# Properties predicted by machine learning for materials that may not exist (not first-principles results)

According to ML-r²SCAN+rVV10, the (100) face of monoclinic Ga10P9Sb (#8) has a surface energy per unit area of 0.9 J/m².
According to ML-r²SCAN, the (001) face of monoclinic AgCu5La3Mg (#11) has a surface energy per unit area of 0.8 J/m².
According to ML-r²SCAN, the (110) face of orthorhombic InNb6Si (#53) has a surface energy per unit area of 2.1 J/m².
At the ML-r²SCAN+rVV10 level, the (110) face of tetragonal BaFeLiSiTe4 (#82) shows a surface energy per unit area of 0.5 J/m².
According to ML-r²SCAN, the (21-34) face of rhombohedral Ba4O12Sb3Sc (#166) has a surface energy per unit area of 0.8 J/m².
At the ML-r²SCAN level, the (331) surface of Na6CrH8 (Fm-3m) shows a surface energy per unit area of 0.3 J/m².
According to ML-r²SCAN, the (-111) face of triclinic BiGa3O48Rh28 (#2) has a surface energy per unit area of 1.5 J/m².
At the ML-r²SCAN+rVV10 level, the (20-1) face of monoclinic Cl6FrV (#15) shows a surface energy per unit area of 0.2 J/m².
At the ML-r²SCAN+rVV10 level, the (111) face of monoclinic As3Ge2Si (#12) shows a surface energy per unit area of 0.4 J/m².
At the ML-r²SCAN level, the (110) surface of Rh3Sc3Ge4 (Im-3m) shows a surface energy per unit area of 1.5 J/m².
At the ML-r²SCAN level, the (10-13) face of trigonal Ca2LaPd18Sn10Ta6 (#164) shows a surface energy per unit area of 1.2 J/m².
At the ML-r²SCAN level, the (013) face of orthorhombic Mg2MoPt2 (#71) shows a surface energy per unit area of 1.5 J/m².
According to ML-r²SCAN, the (10-2) face of monoclinic CsLaO8S2 (#14) has a surface energy per unit area of 0.3 J/m².
According to ML-r²SCAN, the (012) face of orthorhombic N8Zr7 (#42) has a surface energy per unit area of 1.6 J/m².
At the ML-r²SCAN level, the (010) face of orthorhombic Er4HgS2 (#63) shows a surface energy per unit area of 1.1 J/m².
According to ML-r²SCAN+rVV10, the (103) face of monoclinic Pt2S4Sr (#11) has a surface energy per unit area of 0.8 J/m².
At the ML-r²SCAN+rVV10 level, the (0001) surface of In7Te (R3m) shows a surface energy per unit area of 0.4 J/m².
At the ML-r²SCAN+U level, the (021) face of orthorhombic Co4F14NaRb4Tl (#44) shows a surface energy per unit area of 0.5 J/m².
At the ML-r²SCAN level, the (001) face of orthorhombic S5Y2Zr (#62) shows a surface energy per unit area of 0.6 J/m².
According to ML-r²SCAN, the (100) face of tetragonal As3GeIn4 (#121) has a surface energy per unit area of 0.5 J/m².
According to ML-r²SCAN, the (0001) face of trigonal CaH2O2 (#164) has a surface energy per unit area of 0.1 J/m².
At the ML-r²SCAN level, the (001) surface of NiHfN2 (P-1) shows a surface energy per unit area of 1.3 J/m².
At the ML-r²SCAN level, the (112) face of orthorhombic CoGa6Rh5 (#71) shows a surface energy per unit area of 1.5 J/m².
According to ML-r²SCAN, the (011) face of orthorhombic B6C4CaN2Sr (#51) has a surface energy per unit area of 1.6 J/m².